Estimated by a model fitted to DFT

Q: What does surrogate HSE06 give for a Li–Fe defect pair (Liᵢ–Fe_Al) in alpha-Al₂O₃ [R3̄c, no. 167] (remark: shallow levels aren't counted)?
A: The ε(+2/+1) − Ev is 0.7 eV.

Task: estimate the estimated HSE06 result for Hf on Y's site next to Ti on Y's site in cubic Y2O3 [Ia-3] (remark: shallow levels aren't counted).
Answer: ε(0/-1) − Ev 5.32 eV

Task: estimate the ML-predicted HSE06 result for a vacancy–Li defect pair (Va_B–Li_B) in cubic BN (remark: shallow levels aren't counted).
Answer: ε(-3/-4) − Ev 3.76 eV

Q: What does ML-estimated HSE06 give for a Be–C defect pair (Beᵢ–C_O) in rock salt MgO (remark: shallow levels aren't counted)?
A: The ε(+6/+4) − Ev is 0.94 eV.

Q: What does ML-HSE06 give for Al on Ga's site next to N on O's site in beta-Ga2O3 [C2/m] (remark: shallow levels aren't counted)?
A: The ε(+5/+4) − Ev is 0.26 eV.

Q: What does ML-estimated HSE06 give for Na on Ce's site next to Sc on Ce's site in ceria (CeO2) [Fm-3m] (remark: shallow levels aren't counted)?
A: The ε(-1/-2) − Ev is 1.12 eV.

Task: estimate the estimated HSE06 result for an In–B defect pair (In_Si–B_C) in β-SiC (remark: shallow levels aren't counted).
Answer: ε(+1/0) − Ev 0.11 eV

Task: estimate the surrogate HSE06 result for a Cu–Zr defect pair (Cuᵢ–Zr_La) in hexagonal La₂O₃ [P3̄m1, no. 164] (remark: shallow levels aren't counted).
Answer: ε(+2/0) − Ev 4.35 eV

Q: What does surrogate HSE06 give for a Se–Cd defect pair (Se_O–Cd_Hf) in hafnon (HfSiO₄) (remark: shallow levels aren't counted)?
A: The ε(+2/+1) − Ev is 1.39 eV.

Task: estimate the ML-estimated HSE06 result for Li on Zr's site next to a vacancy of O in monoclinic ZrO2 [P21/c] (remark: shallow levels aren't counted).
Answer: ε(+2/+1) − Ev 0.72 eV

Task: estimate the ML-predicted HSE06 result for a Ta–Ta defect pair (Ta_Zr–Ta_Zr) in monoclinic ordered Hf₀.₅Zr₀.₅O₂ [Pc, no. 7] (compositionally ordered alloy) (remark: shallow levels aren't counted).
Answer: ε(-1/-2) − Ev 5.16 eV

Q: What does ML-predicted HSE06 give for Be on Hf's site next to Y on Hf's site in monoclinic HfO2 [P21/c] (remark: shallow levels aren't counted)?
A: The ε(0/-1) − Ev is 0.98 eV.

Q: What does estimated HSE06 give for a Cr–Zn defect pair (Crᵢ–Zn_Ga) in zinc blende GaSb [F4̄3m, no. 216] (remark: shallow levels aren't counted)?
A: The ε(+1/0) − Ev is 0.26 eV.

Task: estimate the estimated HSE06 result for a Te–C defect pair (Te_O–C_Ge) in quartz-type GeO₂ (remark: shallow levels aren't counted).
Answer: ε(+4/+3) − Ev 0.29 eV

Q: What does ML-estimated HSE06 give for a P–Hf defect pair (P_O–Hf_In) in bixbyite In₂O₃ (remark: shallow levels aren't counted)?
A: The ε(+2/0) − Ev is 1.76 eV.

Task: estimate the ML-predicted HSE06 result for As on O's site next to In on Be's site in wurtzite BeO [P63mc] (remark: shallow levels aren't counted).
Answer: ε(+4/+3) − Ev 0.3 eV

Q: What does ML-estimated HSE06 give for a Zn–As defect pair (Zn_Mo–As_Mo) in 2H-MoS₂ [P6₃/mmc, no. 194] (remark: shallow levels aren't counted)?
A: The ε(-1/-2) − Ev is 0.68 eV.

Task: estimate the ML-predicted HSE06 result for F on As's site next to Sc on Ga's site in zinc-blende GaAs [F-43m] (remark: shallow levels aren't counted).
Answer: ε(0/-2) − Ev 1.25 eV

Task: estimate the surrogate HSE06 result for O on N's site next to interstitial Cl in wurtzite AlN [P63mc] (remark: shallow levels aren't counted).
Answer: ε(+1/0) − Ev 2.14 eV

Task: estimate the surrogate HSE06 result for a H–Ag defect pair (Hᵢ–Ag_Si) in alpha-quartz SiO₂ (remark: shallow levels aren't counted).
Answer: ε(+1/0) − Ev 0.73 eV

Task: estimate the ML-predicted HSE06 result for a Co–P defect pair (Coᵢ–P_Ge) in zinc blende Si₀.₅Ge₀.₅ [F4̄3m, no. 216] (compositionally ordered alloy) (remark: shallow levels aren't counted).
Answer: ε(+2/+1) − Ev 0.57 eV

Task: estimate the ML-estimated HSE06 result for an Y–Mn defect pair (Y_In–Mn_Ga) in monoclinic InGaZnO₄ [P2/m, no. 10] (compositionally ordered alloy) (remark: shallow levels aren't counted).
Answer: ε(+1/0) − Ev 1.16 eV

Task: estimate the ML-HSE06 result for an O–In defect pair (O_C–In_C) in cubic diamond (C) (remark: shallow levels aren't counted).
Answer: ε(0/-1) − Ev 2.77 eV

Task: estimate the ML-HSE06 result for Ta on W's site next to interstitial C in 2H-WSe2 [P63/mmc] (remark: shallow levels aren't counted).
Answer: ε(+1/0) − Ev 1.18 eV